Estimates, from a fitted model

# ML-estimated elastic constant c12 [gigapascals]; ML-estimated formation enthalpy [eV/atom]; ML-estimated hardness [GPa]; ML-estimated thermal conductivity [W/(m K)]
CoI3 | 10 -0.26 1.23 1.08
Lu2 S7 Ti2 | 39 -1.8 3.30 1.07
Cs2SnF6 | 13 -3.0 0.95 1.68
Au2 B2 C1 Y1 | 140 -0.35 7.0 14.3
Na8 Sn44 | 29 -0.12 1.09 16.3
Ga3 Te1 | 30 -0.22 1.29 18.3
As3 Cs1 O12 Zr2 (No. 167) | 47 -2.4 5.4 3.33
Fe0.46Ni3.54 | 150 -0.08 1.71 109